Predictions of a model fitted to DFT for real and hypothetical materials

We ran ML-HSE06 on Sb on Ge's site in GeAsSe in Pnna (remark: further charges may be stable) and found that its transition level above valence band (+1/0) is 1.4 eV.